Machine-learning estimates, not calculations

{"formula": "BeO", "sg": "P63mc", "case": "interstitial Ti diffusion, wurtzite, charge +2", "xc": "ML-estimated HSE06", "long-range migration barrier [eV]": 1.5}
{"formula": "SiGe, ordered as zinc blende (the real alloy is random)", "case": "Ca_Ge-Cr_i pair", "xc": "ML-predicted HSE06", "binding energy evaluated at the conduction band's bottom [eV]": 0.85}
{"formula": "monoclinic ZrO2", "case": "As on Zr's site next to Ge on Zr's site", "xc": "ML-estimated HSE06", "stabilization energy of the pair in As_Zr(+1) + Ge_Zr(0) → As_Zr–Ge_Zr(+1) [eV]": 0.47}
{"formula": "Si3N4", "case": "Ta atom at an interstitial site, q = +1, β-phase", "xc": "surrogate HSE06", "migration enthalpy [eV]": 0.61}
{"formula": "bulk 2H-WSe2", "case": "Cu on W's site next to Ta on W's site", "xc": "surrogate HSE06", "remark": "shallow levels aren't counted", "transition level above valence band (-2/-3) [eV]": 1.28}
{"formula": "rutile SnO2", "case": "nearest-neighbour pair of a single Cl interstitial and Li substituting for Sn", "xc": "ML-HSE06", "complex binding energy for total charge +2 [eV]": 1.95}
{"formula": "bixbyite Y2O3", "case": "Cu interstitial carrying total charge +2", "xc": "ML-predicted r2SCAN", "migration barrier [eV]": 0.88}
{"formula": "3C-SiC", "case": "complex of manganese replacing a silicon atom and a platinum atom occupying a silicon site", "xc": "ML-estimated HSE06", "remark": "shallow levels aren't counted", "location of ε(-1/-2) above the valence band edge [eV]": 2.01}